Estimated by a model fitted to DFT

* 3C-SiC, vacancy-mediated Sn diffusion on the C sublattice, net charge 0: ML-estimated r2SCAN migration barrier 6.29 eV
* baddeleyite-type HfO2, N_i-Na_i pair: estimated HSE06 (remark: shallow levels aren't counted) transition level above valence band (+2/0) 2.26 eV